- potassium strontium rhodium chloride (KSrRhCl6) (space group P-31c): ML-r2SCAN with spin–orbit coupling conduction spin splitting 0.0 meV
- strontium cobalt uranium oxide (Sr2CoUO6) (space group Fm-3m), (110) face, from the bulk band edges: ML-r2SCAN+U electron affinity 3.73 eV